Estimates, from a fitted model

Each compound, then its ML-estimated static dielectric constant
Mg3TeP2Sr3O14 is 10.5
Na4MgCr3O12 is 7.0
Sr4BaNb4O15 is 53
TlH is 19.4
DyTi0.9V0.1O3 is 16.3
Tm2Ru2O7 is 17.0
vanadium dioxyfluoride is 23.3